# Values estimated by a neural network for possibly hypothetical materials (not calculations)

1. a-Ge28Sb26Te46: ML-r²SCAN+rVV10 (remark: a learned potential made the glass) Young's modulus 26.5 GPa
2. Nb2Fe3PdPtAu (P312): ML-DFT (r2SCAN) formation energy -0.17 eV/atom
3. amorphous Ti52Bi25Ga15Ta8 oxide: ML-r²SCAN+rVV10 (remark: a learned potential made the glass) formation energy -2.68 eV/atom
4. Ba3Pb2O7 (P42/mnm): ML-DD-RSH-CAM with spin-orbit coupling estimated band gap 2.41 eV
5. Cr2Al2O5 (C2/m), (100) surface: ML-DFT (r2SCAN) ionization potential 3.78 eV
6. amorphous Ta50Si29Al11Zr10 oxide: ML-r²SCAN with HSE06's shift (remark: a learned potential made the glass; this method failed a lab check) estimated Tauc gap 4.97 eV
7. As4Fe4Ra3Sb2Zn2 (I-4m2, No. 119): ML-DFT (r2SCAN) formation energy -0.55 eV/atom
8. VN(100) contact to single-layer PtTe2: ML-r²SCAN+rVV10 unrelaxed work of separation 0.69 J/m²